Neural-network predictions for known or invented materials

compound, functional, remark, energy of formation [eV/atom]
"amorphous Ta₂O₅–Y₂O₃–SiO₂–La₂O₃ (30.2 mol% Ta₂O₅, 23.8 mol% Y₂O₃, 41.3 mol% SiO₂, 4.8 mol% La₂O₃)", ML-r²SCAN+rVV10, a learned potential made the glass, -3.3
"amorphous SiO₂–La₂O₃–B₂O₃ (64.9 mol% SiO₂, 29.7 mol% La₂O₃, 5.4 mol% B₂O₃)", ML-r²SCAN+rVV10, a learned potential made the glass, -3.4